ML-r²SCAN with HSE06 band edges predicts that S on O's site in Li2TeO3 (C2/c) (remark: further charges may be stable) has a trap depth E_c − E_t (0/-) of 0.62 eV.
ML-HSE gives Lu vacancy in LuNiBi (F-43m) (remark: further charges may be stable) a trap depth E_c − E_t (0/-) of 0.17 eV.
ML-r²SCAN with HSE06 band edges predicts that carbon replacing oxygen (CO) in tetragonal terbium phosphate (remark: further charges may be stable; 4f levels left out) has a trap depth E_c − E_t (0/-) of 3.75 eV.
ML-r²SCAN with HSE06 band edges gives antisite cadmium on the cesium sublattice (Cd_Cs) in CsCdV3O9 (Pnma, orthorhombic) (remark: further charges may be stable) a trap depth E_c − E_t (0/-) of 0.60 eV.
ML-r²SCAN with HSE06 band edges gives nitrogen replacing oxygen (NO) in Y4GeO8 (Pnma, orthorhombic) (remark: further charges may be stable) a trap depth E_c − E_t (0/-) of 3.46 eV.
ML-r²SCAN with HSE06 band edges gives magnesium replacing indium (MgIn) in In3AlP4 (P-43m, cubic) (remark: further charges may be stable) a trap depth E_c − E_t (0/-) of 1.92 eV.
ML-HSE gives Si on Al's site in Nd3AlO6 (Cmc21) (remark: further charges may be stable; 4f levels left out) a trap depth E_c − E_t (0/-) of 0.39 eV.
ML-HSE predicts that antimony replacing tellurium (SbTe) in SiAsTe3 (R-3, rhombohedral) (remark: further charges may be stable) has a trap depth E_c − E_t (0/-) of 1.04 eV.
ML-HSE gives V on Sn's site in MgSnO3 (C2/c) (remark: further charges may be stable) a trap depth E_c − E_t (0/-) of 0.39 eV.
ML-HSE gives an antimony-site vacancy (VSb) in AsSb3Se6 (R-3m, rhombohedral) (remark: further charges may be stable) a trap depth E_c − E_t (0/-) of 0.46 eV.
ML-HSE predicts that Li on Nb's site in Li3NbTe4 (P-43m) (remark: further charges may be stable) has a trap depth E_c − E_t (0/-) of 1.19 eV.
ML-DD-RSH-CAM gives antisite gallium on the palladium sublattice (GaPd) in Ga4PdSe7 (Pmn21, orthorhombic) (remark: further charges may be stable) a trap depth E_c − E_t (0/-) of 0.71 eV.
ML-DD-RSH-CAM predicts that arsenic replacing selenium (AsSe) in SrSe (strontium selenide) (Fm-3m, cubic) (remark: further charges may be stable) has a trap depth E_c − E_t (0/-) of 2.00 eV.
ML-HSE gives N on O's site in TiSiO4 (F-43m) (remark: further charges may be stable) a trap depth E_c − E_t (0/-) of 2.93 eV.
ML-r²SCAN with HSE06 band edges gives carbon replacing antimony (CSb) in CsSrSb (P4/nmm, tetragonal) (remark: further charges may be stable) a trap depth E_c − E_t (0/-) of 0.43 eV.
ML-HSE gives gallium replacing germanium (GaGe) in GeSi3O8 (P3221, trigonal) (remark: further charges may be stable) a trap depth E_c − E_t (0/-) of 5.13 eV.
ML-r²SCAN with HSE06 band edges predicts that an oxygen interstitial (O_i) in BeBO2 (R3, rhombohedral) (remark: further charges may be stable) has a trap depth E_c − E_t (0/-) of 2.59 eV.
ML-HSE gives silicon replacing nitrogen (SiN) in Y2(CN2)3 (yttrium carbodiimide) (R-3c, rhombohedral) (remark: further charges may be stable) a trap depth E_c − E_t (0/-) of 2.08 eV.
ML-r²SCAN with HSE06 band edges gives germanium replacing phosphorus (GeP) in ZnSnP2 (zinc tin phosphide) (I-42d, tetragonal) (remark: further charges may be stable) a trap depth E_c − E_t (0/-) of 1.22 eV.
ML-HSE gives a magnesium interstitial (Mg_i) in CdMgTe2 (I-42d, tetragonal) (remark: further charges may be stable) a trap depth E_c − E_t (0/-) of 0.01 eV.
ML-HSE predicts that cobalt replacing silicon (CoSi) in Ca5Si2N6 (P212121, orthorhombic) (remark: further charges may be stable) has a trap depth E_c − E_t (0/-) of 2.14 eV.
ML-HSE gives a copper-site vacancy (VCu) in Ga3Cu3Te4SO (C2, monoclinic) (remark: further charges may be stable) a trap depth E_c − E_t (0/-) of 1.32 eV.
ML-r²SCAN with HSE06 band edges gives aluminum replacing hafnium (AlHf) in HfSnO4 (Cmmm, orthorhombic) (remark: further charges may be stable) a trap depth E_c − E_t (0/-) of 3.16 eV.
ML-HSE predicts that nitrogen replacing oxygen (NO) in orthorhombic silver aluminate (remark: further charges may be stable) has a trap depth E_c − E_t (0/-) of 0.50 eV.